Rough figures, taken from calculations and perturbed at random

HfO2 (hafnium oxide) (Pca21), nearest-neighbor Sr_Hf–Vac_O pair; approximate HSE06 hybrid DFT; binding energy Eb (> 0 is attractive) for Sr_Hf[2-] + Vac_O[0] ⇌ (Sr_Hf–Vac_O)[2-]: 0.53 eV
SiC (F-43m), In migration by the interstitial mechanism, 3C, charge +3; approximate r2SCAN meta-GGA; Em (3D): 4.09 eV
m-ZrO2, nearest-neighbor Ca_Zr–Ga_Zr pair; approximate HSE06 hybrid DFT (remark: the host may rearrange around Ca_Zr–Ga_Zr(+1); a lower state of Ca_Zr–Ga_Zr(+1) may be missing; the host may rearrange around Ca_Zr(0); the host may rearrange around Ga_Zr(+1)); binding energy Eb (> 0 is attractive) for Ca_Zr[0] + Ga_Zr[+] ⇌ (Ca_Zr–Ga_Zr)[+]: 1.57 eV
α-Al2O3 (R-3c), point defect N_O; approximate HSE06 hybrid DFT; (3+/2+) defect level above the top of the valence band: 1.12 eV
β-Ga2O3, nearest-neighbor N_O–Li_i pair; approximate HSE06 hybrid DFT; (2+/+) defect level above the top of the valence band: 1.94 eV
wurtzite GaN (P63mc), C on N's site next to interstitial Li; approximate HSE06 hybrid DFT; binding energy Eb (> 0 is attractive) for neutral defects: 2.69 eV
zinc-blende InP, nearest-neighbor Mg_In–Vac_P pair; approximate HSE06 hybrid DFT (remark: at or just beyond a band edge in HSE06); acceptor ionization energy (0/-): 1.5 eV
cubic Y2O3 (Ia-3), nearest-neighbor N_O–N_O pair; approximate HSE06 hybrid DFT (remark: N_O–N_O(+4) may not be converged; the host may rearrange around N_O–N_O(+4)); binding energy Eb (> 0 is attractive) for N_O[2+] + N_O[2+] ⇌ (N_O–N_O)[4+]: 3.09 eV
zircon (ZrSiO4), nearest-neighbor F_O–H_i pair; approximate HSE06 hybrid DFT; binding energy Eb (> 0 is attractive) for p-type limit, EF = Ev: -0.3 eV
HfSiO4 (I41/amd), nearest-neighbor Si_Hf–Si_Hf pair; approximate HSE06 hybrid DFT (remark: Si_Hf–Si_Hf(+4) may not be converged; the host may rearrange around Si_Hf(+2)); binding energy Eb (> 0 is attractive) for Si_Hf[2+] + Si_Hf[2+] ⇌ (Si_Hf–Si_Hf)[4+]: 1.61 eV
ordered Hf0.5Zr0.5O2 (Pc), nearest-neighbor Vac_Hf–Vac_O pair, an ordered alloy; approximate HSE06 hybrid DFT (remark: the host may rearrange around v_Hf–v_O(+1); the host may rearrange around v_Hf–v_O(0)); (+/0) defect level above the top of the valence band: 1.51 eV
BN (F-43m), nearest-neighbor O_N–Vac_N pair; approximate HSE06 hybrid DFT (remark: O_N–v_N can rearrange into a lower defect; at or just beyond a band edge in HSE06); (3+/2+) defect level above the top of the valence band: 0.4 eV
LaAlO3 (R-3c), Ar migration by the interstitial mechanism, rhombohedral, charge 0; approximate r2SCAN meta-GGA; Em (3D): 0.98 eV
bixbyite In2O3 (Ia-3), Mo on In's site; approximate HSE06 hybrid DFT; (3+/2+) defect level above the top of the valence band: 1.44 eV
cubic GaAs, nearest-neighbor Si_Ga–Si_Ga pair; approximate HSE06 hybrid DFT; binding energy Eb (> 0 is attractive) for neutral defects: -0.25 eV
MgO (Fm-3m), B on Mg's site next to Na on Mg's site; approximate HSE06 hybrid DFT; donor ionization energy (+/0): 6.1 eV